| Compound | Symmetry | Theory | Result |
|---|---|---|---|
| AuSc4Se3 | P2/c | ML-r²SCAN | formation enthalpy with spin-orbit coupling -1.56 eV/atom |
| CuPd8 | I4/mmm | ML-r²SCAN | R(633 nm) 72.6 % |
| AcOsGa3 | Pm-3n | ML-r²SCAN | cohesive energy (E_coh) 4.56 eV/atom |
| Ba3BiInO6 | R-3c | ML-r²SCAN | mh (∥ ab) 3.6 m_e |